Estimates for ideal, clean interfaces

[estimated r2SCAN+rVV10] NbSe2(0001) (P63/mmc) on NbTe4(111) (P4/mcc): W_sep = 0.3 J m-2
[estimated r2SCAN+rVV10] Co2MnGe(100) (Fm-3m) on CdS(110) (F-43m) (remark: this method failed a lab check: work of separation): W_sep = 1.8 J m-2
[estimated r2SCAN+rVV10] Im-3m V(100) on Fm-3m Co2MnGa(110): W_sep = 4.5 J m-2
[estimated r2SCAN+rVV10] Ce(001) deposited on Pb-ended tetragonal perovskite-type PbTiO3(100) (remark: this method failed a lab check: a work of adhesion's change between two substrates): W_sep = 1.5 J m-2
[estimated r2SCAN+rVV10] TiB2(10-12) (P6/mmm) on Ta(100) (Im-3m): W_sep = 4.5 J m-2
[estimated r2SCAN+rVV10] BaCO3(101) (Pnma) on ZrS3(001) (P21/m): W_sep = 0.3 J m-2
[estimated r2SCAN+rVV10] Ti3Se4(10-10) (P63/m) on Si2N2O(100) (Cmc21) (remark: this method failed a lab check: work of separation): W_sep = 1.8 J m-2
[estimated r2SCAN+rVV10] Fm-3m ZrB12(111) on Fm-3m Ir(100): W_sep = 5.7 J m-2